These calculated values have been blurred a little, so none is exact.

The approximate r²SCAN (VASP, relaxed) functional places the segregation energy relative to the bulk for Sb for Si in the film (site 7, with 4 Ti, 2 Ge and 2 Si as neighbours) at a contact of amorphous Ti0.33(Si,Ge)0.67 on Si0.5Ge0.5, sample 4 at -0.63 eV.
The entry for Sr on Zr's site next to Ta on Zr's site in monoclinic ZrO2 (P21/c) records the approximate HSE06 hybrid DFT metastable (0/-) acceptor level above the valence band as 0.5 eV.
In approximate HSE06 hybrid DFT, the (+/0) donor level above the valence band associated with the oxygen vacancy adjacent to lanthanum on the aluminum site in sapphire (aluminum(III) oxide) is 4.48 eV.
Within approximate HSE06 hybrid DFT, the (+/0) donor level below the conduction band for the aluminum vacancy in wurtzite aluminium nitride (remark: v_Al can rearrange into a lower defect) comes to about 4.83 eV.
The predicted metastable (-/2-) double acceptor level below the conduction band for interstitial hydrogen adjacent to strontium on the lanthanum site in hexagonal lanthanum sesquioxide (P3̄m1, no. 164), using approximate HSE06 hybrid DFT, is about 3.8 eV.
The metastable (2+/+) double donor level above the valence band for interstitial hydrogen adjacent to interstitial hydrogen in h-boron nitride (P6₃/mmc, no. 194) (remark: H_i–H_i(+2) is lower with its parts further apart), according to approximate HSE06 hybrid DFT, is about 1.94 eV.
For the intergranular segregation free energy for Se-doped W at 800 K, the approximate r2SCAN meta-GGA value is -1.79 eV.
This section concerns migration of the phosphorus interstitial in α-quartz germanium(IV) oxide (P3₁21, no. 152, q = +5), whose migration energy barrier along the [0 0 1] direction in approximate r2SCAN meta-GGA is about 2.7 eV.
The energy of vacancy formation that approximate r2SCAN meta-GGA assigns to niobium-vacancy-assisted migration of niobium-site germanium in bcc columbium (Im3̄m, no. 229) is about 2.62 eV.
Question: For aluminum-vacancy-assisted migration of aluminum-site niobium in fcc aluminium (Fm3̄m, no. 225), what is the maximum E_saddle among steps that move the dopant in approximate r2SCAN meta-GGA? Answer: 1.94 eV.
Here the n-type Schottky barrier height for a NbAs(101) [I4₁md] contact on La₂O₂Te(103) [I4/mmm] (remark: this method failed a lab check: a barrier's change between two metals on one substrate) is given by approximate r²SCAN+rVV10 with HSE06 band edges as 1.6 eV.
Approximate r2SCAN meta-GGA predicts the segregation energy relative to bulk silicon for the chlorine interstitial defect at the interface formed by Si₀.₇₅Ge₀.₂₅ on the (001) face of silicon (0.84·10¹⁴ at./cm²) (remark: the alloy is an ordered stand-in) to be about -0.03 eV.
This section concerns Fd-3m Si(110) on Pm-3m ScF3(100), whose valence-band edge of Si above that of ScF₃ in approximate r²SCAN+rVV10 with HSE06 band edges is 6.25 eV.
Within approximate HSE06 + spin-orbit coupling, the conduction-band edge of InP above that of In₀.₈₁₂₅Al₀.₁₈₇₅As₀.₀₆₂₅P₀.₉₃₇₅ for the In₀.₈₁₂₅Al₀.₁₈₇₅As₀.₀₆₂₅P₀.₉₃₇₅/InP heterojunction, pseudomorphic on InP(001) comes to -0.29 eV.
Approximate r2SCAN meta-GGA | tellurium replacing germanium or silicon at the interface between the Ge layer and the Si₀.₂₅Ge₀.₇₅(001) substrate (1.59·10¹⁴ at./cm²) (remark: the alloy is an ordered stand-in) | partitioning energy (bulk Ge minus bulk Si₀.₂₅Ge₀.₇₅) | about 0.03 eV
Evaluating the conduction-band edge of BiOCl above that of Mg(OH)₂ for BiOCl on Mg(OH)2 (remark: unreliable, as it has next to no gap) with approximate r²SCAN+rVV10 with HSE06 band edges gives about -3.5 eV.
We consider magnesium on the aluminum site adjacent to lanthanum on the aluminum site in sapphire (aluminum(III) oxide), for which the approximate HSE06 hybrid DFT (0/-) acceptor level above the valence band is 1.7 eV.
